Estimates from a network trained on simulations for materials that may not exist (not calculations).

BiP4 [No. 63]
functional: ML-DFT (r2SCAN)
permittivity at 633 nm (ε1): 7.9

Dy6SbAs2Se3 [No. 12]
functional: ML-r2SCAN+rVV10
permittivity at 633 nm (ε1): 4.0